Machine-learning estimates, not calculations

crystal & system & functional & pair binding energy (n-type limit, E$_F$ = E$_c$, positive means attraction) [eV] \\
\hline
baddeleyite-type hafnia & K interstitial neighboring a substitutional S impurity at the O site & ML-predicted HSE & 0.39 \\
sapphire (aluminum oxide) & O self-interstitial neighboring a substitutional Sr impurity at the Al site & ML-predicted HSE & -0.03 \\